Estimates, from a fitted model

# ML-estimated enthalpy of formation from the elements [eV/at.]; ML-estimated volume per atom [Å³/atom]; ML-estimated shear modulus [GPa]; ML-estimated coefficient of thermal conductivity [W/(m K)]
La0.9Gd0.1Os2Al9.74 = -0.44 17.18 68 5.0
Nb3TiRb3O11 = -2.83 14.82 45.8 1.2
Gd2CBr2 = -1.52 25.3 20.6 2.8
SiBi4Te7 = -0.19 32.1 19.2 0.8
Rh17Sm2 = -0.19 15.50 98 38
MnAu2S4 = -0.31 20.4 19.9 1.9
K2O5 = -0.82 17.35 8.6 1.3
TlBa2 = -0.41 44.7 8.1 1.6
Al2Er2Rb2O7 = -3.28 14.94 51 1.9
NaMgN = -0.54 13.60 51 6.6
Ca0.67Y0.01F2.33 = -2.94 14.80 15.8 2.1
CrTaI8 = -0.52 37.2 7.9 0.72
GaCO3 = -1.77 9.70 60 5.4
AlSb2 = -0.16 26.9 29.0 6.9
cubic Pt3Sr4 (I-43d) = -0.75 28.1 20.1 5.6
K2CdBr4 = -1.66 33.9 7.1 0.76
Ta5Ba4O15 = -3.23 13.68 104 41
BaBr2H4S2 = -1.00 20.6 7.9 0.9
Ba4Sn23 = -0.35 29.7 15.1 7.2
TlSBr0.55I0.45 = -0.40 30.7 8.4 0.45
AgNH2 = 0.08 11.26 10.4 2.1
Tl2Zr3 = -0.33 22.5 46.4 4.7
Rb3HfLaCl10 = -2.41 30.8 9.0 0.61
MnCl = -1.04 21.0 14.9 2.7